# ML estimates for materials that may not exist

1L arsenene/Ti(10-11) interface | ML-r2SCAN+rVV10 with HSE06 band edges (remark: this method failed a lab check) | electron barrier height 1.26 eV
1L h-BN/ZrC(100) interface | ML-r2SCAN+rVV10 with HSE06 band edges (remark: this method failed a lab check) | electron barrier height 2.40 eV
1L phosphorene/TaN(100) interface | ML-r2SCAN+rVV10 with HSE06 band edges (remark: this method failed a lab check) | electron barrier height 0.36 eV
1L MoSSe (S side down)/Ir(110) interface | ML-r2SCAN+rVV10 with HSE06 band edges (remark: this method failed a lab check) | electron barrier height 0.74 eV
monolayer BiOBr on TiC(100) | ML-r2SCAN+rVV10 with HSE06 band edges (remark: this method failed a lab check) | electron barrier height -0.20 eV
1L ZrS2/NiSi2(111) interface | ML-r2SCAN+rVV10 with HSE06 band edges (remark: this method failed a lab check) | electron barrier height 0.41 eV
1L MoSe2/Ti3C2Cl2 interface | ML-r2SCAN+rVV10 with HSE06 band edges (remark: this method failed a lab check) | electron barrier height 0.82 eV
1L BiOI/HfTe2 interface | ML-r2SCAN+rVV10 with HSE06 band edges (remark: this method failed a lab check) | electron barrier height 0.05 eV
1L α-In2Se3 (octahedral In down)/TaN(100) interface | ML-r2SCAN+rVV10 with HSE06 band edges (remark: this method failed a lab check) | electron barrier height -0.29 eV
monolayer ZrS3 on PdBi2 | ML-r2SCAN+rVV10 with HSE06 band edges (remark: this method failed a lab check) | electron barrier height 0.06 eV
1L MoTe2/NbSe2 interface | ML-r2SCAN+rVV10 with HSE06 band edges (remark: this method failed a lab check) | electron barrier height 1.37 eV
1L phosphorene/VN(100) interface | ML-r2SCAN+rVV10 with HSE06 band edges (remark: this method failed a lab check) | electron barrier height 0.21 eV
monolayer WSSe (S side down) on Au(110) | ML-r2SCAN+rVV10 with HSE06 band edges (remark: this method failed a lab check) | electron barrier height 0.48 eV
1L GaTe/Ru(10-10) interface | ML-r2SCAN+rVV10 with HSE06 band edges (remark: this method failed a lab check) | electron barrier height 0.83 eV
1L TiS3/Bi(0001) interface | ML-r2SCAN+rVV10 with HSE06 band edges (remark: this method failed a lab check) | electron barrier height 0.24 eV
1L TiS3/Cu(111) interface | ML-r2SCAN+rVV10 with HSE06 band edges (remark: this method failed a lab check) | electron barrier height 0.19 eV
monolayer PdS2 on Ir(111) | ML-r2SCAN+rVV10 with HSE06 band edges (remark: this method failed a lab check) | electron barrier height 0.75 eV
monolayer PdS2 on WSi2(110) | ML-r2SCAN+rVV10 with HSE06 band edges (remark: this method failed a lab check) | electron barrier height 0.72 eV
1L MoSe2/Bi(01-12) interface | ML-r2SCAN+rVV10 with HSE06 band edges (remark: this method failed a lab check) | electron barrier height 0.55 eV
monolayer MoSSe (Se side down) on VTe2 | ML-r2SCAN+rVV10 with HSE06 band edges (remark: this method failed a lab check) | electron barrier height 1.19 eV
1L PdSe2/Al(100) interface | ML-r2SCAN+rVV10 with HSE06 band edges (remark: this method failed a lab check) | electron barrier height 1.07 eV
1L MoS2/Y(0001) interface | ML-r2SCAN+rVV10 with HSE06 band edges (remark: this method failed a lab check) | electron barrier height 0.53 eV
1L ZrNCl/ZrSiTe interface | ML-r2SCAN+rVV10 with HSE06 band edges (remark: this method failed a lab check) | electron barrier height 0.34 eV
1L MoSSe (S side down)/Ti3C2Cl2 interface | ML-r2SCAN+rVV10 with HSE06 band edges (remark: this method failed a lab check) | electron barrier height 0.31 eV